Pm-3m KMgF3(100) on C2/m Ga2O3(100) was studied in ML-r2SCAN+rVV10 with HSE06 band edges, where its valence band offset of KMgF3 with respect to Ga2O3 equals -2.22 eV.
Within ML-r2SCAN+rVV10 with HSE06 band edges, BeSiN2(010) with an YFeO3(110) overlayer is found to have a valence band offset of YFeO3 with respect to BeSiN2 of -0.65 eV.
CuInSe2(110) with a Cs2Se3(110) overlayer was studied in ML-r2SCAN+rVV10 with HSE06 band edges, where its valence band offset of Cs2Se3 with respect to CuInSe2 equals -0.24 eV.
Within ML-r2SCAN+rVV10 with HSE06 band edges, FeBO3(0001) with an AlAs(110) overlayer is found to have a valence band offset of AlAs with respect to FeBO3 of 2.29 eV.
Within ML-r2SCAN+rVV10 with HSE06 band edges, ZnGa2O4(110) with an ErAuSn(100) overlayer, coincidence cell 2 (remark: 4f levels left out) is found to have a valence band offset of ErAuSn with respect to ZnGa2O4 of 3.96 eV.
Within ML-r2SCAN+rVV10 with HSE06 band edges, cubic ZnS(100) with a NaMgF3(010) overlayer is found to have a valence band offset of NaMgF3 with respect to ZnS of -3.99 eV.
Within ML-r2SCAN+rVV10 with HSE06 band edges, PrN(100) with a Sr2In2O5(100) overlayer (remark: 4f levels left out) is found to have a valence band offset of Sr2In2O5 with respect to PrN of -0.78 eV.
Pb2ZrTiO6(110) [perovskite (100)] with a Sr3Sn2O7(100) overlayer was studied in ML-r2SCAN+rVV10 with HSE06 band edges, where its valence band offset of Sr3Sn2O7 with respect to Pb2ZrTiO6 equals -1.03 eV.
Within ML-r2SCAN+rVV10 with HSE06 band edges, cubic BN(100) with an Y6WO12(11-20) overlayer is found to have a valence band offset of Y6WO12 with respect to BN of -1.80 eV.
Within ML-r2SCAN+rVV10 with HSE06 band edges, ZnAl2O4(110) with a CaZrO3(010) overlayer is found to have a valence band offset of CaZrO3 with respect to ZnAl2O4 of 0.28 eV.
Within ML-r2SCAN+rVV10 with HSE06 band edges, MoSe2(0001) with a MgGeN2(100) overlayer is found to have a valence band offset of MgGeN2 with respect to MoSe2 of -0.94 eV.
CaMg2As2(10-11) with an AgBr(100) overlayer was studied in ML-r2SCAN+rVV10 with HSE06 band edges, where its valence band offset of AgBr with respect to CaMg2As2 equals -1.02 eV.
CsPbCl3(110) with a SrGa2Te4(010) overlayer was studied in ML-r2SCAN+rVV10 with HSE06 band edges, where its valence band offset of SrGa2Te4 with respect to CsPbCl3 equals 0.71 eV.
cubic GaN(110) with a trigonal Pr2O3(0001) overlayer was studied in ML-r2SCAN+rVV10 with HSE06 band edges (remark: 4f levels left out), where its valence band offset of Pr2O3 with respect to GaN equals -1.09 eV.
GaSb(111)A with a MgTiO3(01-12) overlayer was studied in ML-r2SCAN+rVV10 with HSE06 band edges, where its valence band offset of MgTiO3 with respect to GaSb equals -4.29 eV.
Within ML-r2SCAN+rVV10 with HSE06 band edges, CaSc2O4(001) with a MgF2(101) overlayer is found to have a valence band offset of MgF2 with respect to CaSc2O4 of -3.09 eV.